Estimates for ideal, clean interfaces

Q: What does ML-r2SCAN+rVV10 give for a trigonal Cs₂PtC₂(101̄0)/cubic ZnGa₂O₄(111) stack?
A: The work of separation is 1.67 J/m².